Estimated by a model fitted to DFT

4H-CSi, Ge_C–B_C complex / ML-estimated HSE06 / complex binding energy (> 0 is attractive) for B_C^{0} + Ge_C^{0} ⇌ (B_C-Ge_C)^{0} 0.64 eV